Approximate values from a learned model for materials that may not exist.

| Formula | Symmetry | Case | Method | Remark | Result |
|---|---|---|---|---|---|
| CaAl4Te7 | Pmn21 | - | ML-HSE06 hybrid DFT | - | estimated bandgap energy 2.6 eV |
| La15Al7Ni29P23 | P-4m2 | - | ML-r2SCAN meta-GGA | - | plasma frequency 2.3 eV |
| S in Ru at 600 K | - | - | ML-r2SCAN meta-GGA | - | Gibbs free energy of grain boundary segregation -1.7 eV |
| Cu3Au (111)–LiCl (001) interface | - | - | ML-r2SCAN+rVV10 | this method failed a lab check | ideal work of separation 0.4 J/m² |
| tetragonal Nb5Te4 (100)/tetragonal Nb5Te4 (110) interface | - | - | ML-r2SCAN+rVV10 | this method failed a lab check | ideal work of separation 0.5 J/m² |
| K2ZnTe2 | P42/mcm | - | ML-r2SCAN+rVV10, quasi-harmonic to first order | - | direction-averaged linear expansion coefficient α_L(300 K) computed with the r2SCAN functional 25 10⁻⁶/K |
| TaGa2Ge4Rh2Au2 | P4mm | - | ML-r2SCAN meta-GGA | - | G 49 GPa |
| ordered Zn0.6Cd0.4Se0.875S0.125 | P21 | interstitial S (S_i) | ML-r2SCAN with HSE06 band edges | further charges may be stable | donor level (+1/0) above E_v 0.2 eV |